Task: estimate the ML-HSE06 result for K5CuAs2 [P6_3/mmc].
Answer: predicted lowest direct bandgap 1.08 eV